Output of a DFT surrogate for known or invented materials (not calculations).

Compound  Space group  Functional  Static relative permittivity
ReOsSnAl2Si  C2  ML-HSEsol  36
Hf2TiRuO8  I-4  ML-r²SCAN  37
SbCr2NO6  R3  ML-r²SCAN+U and HSE06  13
Y7As3Se6  C2/m  ML-HSEsol  19
La4Au2O9  Pbcn  ML-r²SCAN  17
Ag2SnSeS2  Cmc21  ML-r²SCAN+rVV10  12
CsK2Nb3O9  P4mm  ML-r²SCAN  59
LiCaTaO4  Cmcm  ML-r²SCAN  12